Neural-network predictions (not first-principles results).

| Formula | Space group | System | Theory | Remark | Result |
|---|---|---|---|---|---|
| aluminum containing dissolved zirconium at 800 kelvin | - | - | ML-r²SCAN | - | segregation free energy at grain boundaries (ΔF_seg) -0.43 eV |
| sodium cobalt oxide (NaCoO2) | P63/mmc | neutral sodium monovacancy (V_Na), Na-rich limit | ML-r2SCAN+rVV10 | - | formation enthalpy 2.93 eV |
| barium gold phosphide (Ba6AuP2) | C2/m | (40-1) facet | ML-r²SCAN | - | surface energy per unit area 0.30 J/m² |
| Hf5Te6Se4Cl60 | R32 | - | ML-r2SCAN+rVV10 | - | estimated E_gap 2.67 eV |
| interface between largely disordered PtSc and ZrO2, interfacial oxygen 2 nm⁻² | - | - | ML-r²SCAN | a learned potential made the glass | work of adhesion W_ad for rigid separation 4.49 J/m² |
| barium tantalum fluoride (BaTaF7) | Pa-3 | fluorine vacancy diffusion, ion charge: -1, path: the easiest | ML-r2SCAN on a learned potential's paths | - | migration energy ΔE_m 0.31 eV |
| ZnGaSiAs3 | Cm | - | ML-HSE | - | estimated E_gap 1.20 eV |
| YSeCo2Ni2 | Imm2 | - | ML-GGA-PBEsol | - | heat of formation -0.41 eV per atom |
| MnPd14Pt intermetallic | Amm2 | - | ML-r²SCAN | - | estimated E_gap 0.00 eV |
| Nb12Al10Sb5Pd10Rh5 | P-6 | - | ML-HSE | - | estimated E_gap 0.00 eV |
| Ti18Nb6AlGa3Ir4 | R3m | - | ML-r²SCAN | - | shear modulus μ 67 GPa |
| Ni3Mn2GeO8 | R3m | - | ML-r2SCAN+rVV10 | without LO-TO splitting | highest phonon wavenumber at q = 0 (without LO–TO splitting) 707 1/cm |
| Sb-S-Se glass (22 at.% S and 19 at.% Se, balance Sb) | - | - | ML-r2SCAN+rVV10 | a learned potential made the glass | formation energy -0.07 eV per atom |
| AtSbSe3 | Pnma | - | ML-HSE | - | ε_∞ 11.6 |
| Lu5Si3 on Si(001), with segregated Te | - | - | ML-r²SCAN | - | energy per unit interface area 0.70 J/m² |
| rubidium gallium chloride (RbGa3Cl8) | C2/m | - | ML-r2SCAN+rVV10 | - | electron band mass 1.68 m_e |